Output of a DFT surrogate for known or invented materials (not first-principles results).

compound  method  remark  result
CoIn₂/Ga₂AsSb(001) interface  ML-r2SCAN with HSE06 band edges  this method failed a lab check  n-type Schottky barrier height 0.19 eV
amorphous As35Ga16Te35Se14  ML-r2SCAN+D3  a learned potential made the glass  predicted bandgap without tail states 1.19 eV